Output of a DFT surrogate for possibly hypothetical materials (not simulated directly):

We ran ML-r2SCAN on PtGeO3 (space group #148) and found that its shear modulus G is 66 GPa.

When NiGdZnGa (space group F-43m) is calculated with ML-r2SCAN, the shear modulus G is 30.4 GPa.